Machine-learning estimates, not calculations

At the estimated r2SCAN level, mobile interstitial Au with charge -1 in bulk 2H-WSe2 shows a migration enthalpy of 1.14 eV.

According to ML-predicted HSE06, the I_Te-O_i pair in zinc-blende CdTe has a binding energy (positive if they attract) (between neutral defects) of 0.18 eV.